Machine-learning estimates for materials that may not exist (not calculations):

Calculations on β-(In0.25Ga0.75)2O3/β-Ga2O3 on β-AlGaO3(−201) with an ML model of a dielectric-dependent hybrid + spin-orbit coupling (remark: this method failed a lab check) yield a hole barrier from the first layer into the second of 0.37 eV.